A fitted model's guesses for materials that may not exist (not simulated directly):

ML-r2SCAN run on NiZn2 (space group Cmmm) finished: ε″ (interband, 1.5 eV) = 14.0
ML-r2SCAN+rVV10 run on triclinic AgAlP₂Se₆ (space group #1), T/K = 300 finished: 50% quantile of the κL-weighted phonon frequency distribution = 26.1 cm-1